Surrogate-model predictions

monoclinic ZrO2, Se on the O sublattice and W substituting for Zr side by side; ML-predicted HSE06; binding energy (positive if they attract) (Se_O(+4) + W_Zr(+2) → Se_O–W_Zr(+6)): -1.18 eV
β-Ga2O3, S on O's site next to interstitial Fe; estimated HSE06; stabilization energy of the pair in S_O(0) + Fe_i(0) → S_O–Fe_i(0): 0.05 eV
HfZrO4 in Pc, Sr-on-Hf substitution and In occupying one Hf site side by side, an ordered alloy; ML-HSE06; binding energy when E_F lies at the host's own trapped hole's level: 0.2 eV
diamond-cubic Ge in Fd-3m, nearest-neighbour pair of B on the Ge sublattice and one Zn atom in place of a host Ge atom; ML-HSE06; binding energy with pair and constituents neutral: -0.6 eV
wurtzite GaN in P63mc, complex of substitutional fluorine on the nitrogen sublattice and a tin atom occupying a gallium site; estimated HSE06; binding energy (positive if they attract) (F_N(0) + Sn_Ga(+1) → F_N–Sn_Ga(+1)): 1.11 eV
monoclinic HfO2 in P21/c, one Cu atom in an interstitial position and an interstitial N atom on neighbouring sites; ML-predicted HSE06; binding energy (positive if they attract) (Cu_i(-1) + N_i(-3) → Cu_i–N_i(-4)): 0.13 eV
silicon, Cr atom at an interstitial site beside an Ag atom occupying a Si site; surrogate HSE06; defect-pair binding energy for Ag_Si(0) + Cr_i(+1) → Ag_Si–Cr_i(+1): 1.03 eV
4H-silicon carbide, hydrogen-for-carbon substitution neighboring a vanadium interstitial; ML-predicted HSE06 hybrid DFT; binding energy of the complex for Fermi level in the middle of the gap (positive = bound): 3.53 eV
cubic InP in F-43m, Sr on In's site next to interstitial H; ML-HSE06; defect-pair binding energy for Sr_In(-1) + H_i(+1) → Sr_In–H_i(0): 0.82 eV
bixbyite Sc2O3, Ca_Sc-Y_Sc pair; ML-HSE06; fixed-charge binding energy for Ca_Sc(-1) + Y_Sc(0) → Ca_Sc–Y_Sc(-1): 0.05 eV
rutile SnO2, nearest-neighbor pair of a Zn atom occupying a Sn site and Mg substituting for Sn; ML-predicted HSE06; binding energy (positive if they attract) (between neutral defects): 1.54 eV
alpha-SnO in P4/nmm, extra Mn atom between lattice sites as a nearest neighbour of N substituting for O; ML-estimated HSE06; binding energy (positive if they attract) (Fermi level at the conduction band's bottom): 0.71 eV
cuprite Cu2O, substitutional Cl on the O site paired with one Lu atom in place of a host Cu atom at nearest-neighbour distance; ML-predicted HSE06; association energy for Cl_O(-1) + Lu_Cu(+2) → Cl_O–Lu_Cu(+1): 1.34 eV
bixbyite Y2O3, Cl replacing an O atom paired with a Zn_Y substitution; estimated HSE06; binding energy (attraction positive) for Cl_O(-1) + Zn_Y(-1) → Cl_O–Zn_Y(-2): 1.95 eV
CuAu-I ordered InGaAs2, Sc on In's site next to a vacancy of Ga, an ordered alloy; estimated HSE06; binding energy with pair and constituents neutral: 0.08 eV
wurtzite AlN, S_N substitutional defect next to Ta occupying one Al site; estimated HSE06; binding energy with pair and constituents neutral: 1.1 eV
tetragonal SrTiO3 in I4/mcm, Sn on Sr's site next to interstitial H; ML-predicted HSE06; binding energy, neutral complex from neutral partners: 0.36 eV
crystalline InGaZnO4, with Ga and Zn ordered in rows, Hf_In-Cr_i complex; estimated HSE06; binding energy of the +4 complex: -0.94 eV
α-Al2O3, C on O's site next to P on Al's site; ML-HSE06; pair binding energy (C_O(+2) + P_Al(+2) → C_O–P_Al(+4)): 0.15 eV
hexagonal La2O3 in P-3m1, interstitial Na next to interstitial O; surrogate HSE06; binding energy (positive if they attract) (between neutral defects): 2.56 eV
hafnon, HfSiO4, Cu at a Si site paired with a P_Si substitution; ML-estimated HSE06; binding energy (positive if they attract) (Cu_Si(-3) + P_Si(+1) → Cu_Si–P_Si(-2)): 0.97 eV
wurtzite ZnO, Ag at a site normally held by Zn paired with a vacant O site at nearest-neighbour distance; ML-HSE06; pair binding energy for a Fermi level at the conduction band's bottom: 0.95 eV
orthorhombic Si2N2O, single C atom replacing O with the Cl_N substitutional defect as its nearest neighbour; ML-estimated HSE06; binding energy for C_O(-2) + Cl_N(0) → C_O–Cl_N(-2): 0.96 eV
quartz-type GeO2, chlorine atom occupying an oxygen site next to an oxygen vacancy; ML-estimated HSE06; equilibrium binding energy at the host's own trapped hole's level: -0.75 eV
quartz (SiO2) in P3221, Lu on Si's site next to interstitial Cu; estimated HSE06; binding energy of the complex formed via Lu_Si(0) + Cu_i(+2) → Lu_Si–Cu_i(+2): 1.15 eV
bulk 2H-MoS2, O-on-S substitution immediately neighbouring a single S interstitial; ML-HSE06; neutral-state association energy: 0.6 eV
beta-Si3N4 in P63/m, Zr_Si substitutional defect as a nearest neighbour of the C-on-Si substitution; ML-HSE06; fixed-charge binding energy for C_Si(-2) + Zr_Si(-2) → C_Si–Zr_Si(-4): 1.23 eV
zinc-blende GaSb, Li at an interstitial site adjacent to a vacancy left by a missing Sb atom; ML-HSE06; binding energy (attraction positive) for v_Sb(-1) + Li_i(+1) + 2 e⁻ → v_Sb–Li_i(-2): 0.97 eV
anatase TiO2 in I41/amd, W at a site normally held by Ti next to interstitial Cl; ML-predicted HSE06; stabilization energy of the pair in W_Ti(+2) + Cl_i(0) → W_Ti–Cl_i(+2): 0.01 eV